## amorphous Si80Al10Mg10 oxide
ML-r²SCAN results
remark: a learned potential made the glass
formation energy E_f: -2.93 eV/atom

## LiBiTeSe (R3m), (0001) surface
ML-r²SCAN results
ionization potential (IP): 4.51 eV